Estimates, from a fitted model

ML-estimated formation enthalpy [eV per atom]
Be2CO4: -2.44
K6CO4: -1.52
LiW3Tl7TeO15: -1.59
RhCu: 0.03
Na3GaN2: -0.33
Cs3Er2ZrI13: -1.56
Ca4In2O: -1.26
Ag5Al3F14: -2.63
SrCdS2: -1.58
Ce3W5Se8: -1.02
Ga2PtO4F2: -1.84
Rb2LiGa3F12 (No. 11): -3.06
Br2O5: 0.03
Na3TlRhBr7: -1.21
CsEuW2O8: -2.70
Ba2As2O7: -2.39